# Surrogate-model predictions for real and hypothetical materials

Task: estimate the ML-DFT-r2SCAN result for cubic Er6Mg2MnAg3Hg8 (space group Im-3m) (remark: without LO-TO splitting).
Answer: highest phonon wavenumber at q = 0 (without LO–TO splitting) 188 cm⁻¹

Q: What does ML-DFT-HSE06 give for triclinic SrLaMo4O20 (space group P-1)?
A: The estimated band gap is 2.48 eV.

Task: estimate the ML-DFT-r2SCAN result for Al2O3 with a Cd3Al overlayer, interfacial oxygen 2 nm⁻² (remark: a learned potential made the glass; this method failed a lab check).
Answer: effective workfunction Φ_eff 4.17 eV

Task: estimate the ML-r2SCAN+rVV10 result for trigonal CdIn2Se4 (cadmium indium selenide) (space group P-3m1).
Answer: r2SCAN-BTE orientationally averaged lattice thermal conductivity at room temperature in the isotopically pure limit 3.03 W m-1 K-1

Task: estimate the ML-DFT-r2SCAN result for hexagonal AuBe4In (space group P6_3mc).
Answer: G-modulus 59 GPa

Task: estimate the ML-DFT-r2SCAN result for hexagonal YZr6In6Cu15Ni10 (space group P6_3/mmc).
Answer: estimated band gap 0.00 eV

Q: What does ML-DFT-r2SCAN give for AuPb2 on GaAs(001)?
A: The interface energy per unit area is 0.67 J/m².

Q: What does ML-DFT-PBEsol give for the hexagonal TiZn6 (10-12) surface (space group P6_3/mcm)?
A: The γ_surf is 1.34 J/m².

Q: What does ML-r2SCAN+rVV10 give for the cubic Y7ScTe8 (1 0 0) surface (space group Fm-3m)?
A: The work function Φ is 3.13 eV.

Task: estimate the ML-r2SCAN+U result for tetragonal Li4MgMn3(PO4)4 (space group P4/mmm) (remark: without LO-TO splitting).
Answer: highest phonon wavenumber at q = 0 (without LO–TO splitting) 1151 cm⁻¹

Q: What does ML-DFT-r2SCAN give for the oxygen–copper anti-site defect pair in triclinic Ga6Fe2Cu7AuO16 (space group P-1) (charge: 0)?
A: The ΔE for site exchange of a nearby atom pair is 3.34 eV.

Task: estimate the ML-DFT-r2SCAN result for orthorhombic Sc3NiC4 (space group Immm).
Answer: G-modulus 128 GPa

Task: estimate the ML-DFT-r2SCAN result for triclinic CaAl2Ga2I6F8 (space group P-1).
Answer: ε(0) 6.34

Task: estimate the ML-r2SCAN+rVV10 result for SrMg2Bi2(0001) grown on Ca4Bi2O(001) (remark: this method failed a lab check).
Answer: ideal work of separation (W_sep) 0.89 J/m²

Task: estimate the ML-r2SCAN+rVV10 result for orthorhombic Ti3Sn4OsO16 (space group Pmmm).
Answer: electron band mass 3.0 m_e

Q: What does ML-r2SCAN+U give for monoclinic Na3Co2AlTe6 (space group C2/m)?
A: The ε(0) is 19.3.

Q: What does ML-r2SCAN+rVV10 give for Hf0.77Ta0.14Sc0.05Ti0.04Ox glass (remark: a learned potential made the glass)?
A: The ΔE_form is -3.62 eV per atom.

Task: estimate the ML-DFT-r2SCAN result for monoclinic Zn4In3NiPd24 (space group C2).
Answer: formation enthalpy -0.32 eV per atom

Task: estimate the ML-DFT-r2SCAN result for the cobalt–tin anti-site defect pair in tetragonal CoPdSn4 (space group P4/mmm) (charge: 0).
Answer: ΔE for site exchange of a nearby atom pair 2.43 eV

Task: estimate the ML-DFT-r2SCAN result for rhombohedral Nb4Cu11C3N2O6 (space group R3m).
Answer: estimated band gap 0.00 eV

Q: What does ML-HSE06+SOC give for In0.3125Ga0.6875As0.375Sb0.625/Al0.875Ga0.125Sb on GaSb(110) (remark: this method failed a lab check)?
A: The Ec(second layer) - Ec(first layer) is 0.94 eV.

Q: What does ML-r2SCAN+rVV10 with HSE06 band edges give for P4/nmm BiOI(001) on Fm-3m RbBr(110), fit 2?
A: The Ev(film) - Ev(substrate) is -0.30 eV.

Q: What does ML-DFT-HSE06 give for monoclinic HfCO4 (space group P2_1/m)?
A: The estimated band gap is 6.10 eV.

Task: estimate the ML-DFT-HSE06 result for manganese substituting for zinc in orthorhombic Dy2ZnS4 (space group Pnma) (remark: further charges may be stable; 4f levels left out).
Answer: (+/0) thermodynamic transition level above the valence band edge 0.32 eV

Task: estimate the ML-r2SCAN+D3 result for As0.57S0.29Se0.09Ga0.05 glass (remark: a learned potential made the glass).
Answer: energy of formation per atom -0.05 eV per atom

Q: What does ML-r2SCAN and r2SCAN+rVV10 give for tetragonal Rb3ZrSc3Te6Se2 (space group P-42_1m)?
A: The electronic dielectric constant is 7.13.

Task: estimate the ML-r2SCAN+rVV10 with HSE06 band edges result for CuGaS2(101) covered by HfS3(001).
Answer: Ev(film) - Ev(substrate) -0.99 eV

Q: What does ML-DFT-r2SCAN give for the a-SiO2/a-HfO2 heterostructure with a ternary oxide interlayer of 50 cation% Bi and 50 cation% W at a cation sheet density of 3.6×10¹⁴ cm⁻² (remark: a learned potential made the glass; this method failed a lab check; the HfO2 is largely crystalline)?
A: The threshold voltage shift is -0.485 V.

Task: estimate the ML-DFT-r2SCAN result for tetragonal CoOsAl2 (space group P4/mmm).
Answer: formation enthalpy -0.51 eV per atom

Q: What does ML-DFT-r2SCAN give for the Hf–InAs(110) interface?
A: The interface energy per unit area is -0.72 J/m².

Task: estimate the ML-DFT-r2SCAN result for Au at infinite dilution in cubic Fe (iron) (space group Fm-3m).
Answer: enthalpy of solution from the pure element 1.07 eV

Task: estimate the ML-DFT-r2SCAN result for the triclinic HfSi7O16 (0 1 -2) surface (space group P1).
Answer: γ_surf 1.45 J/m²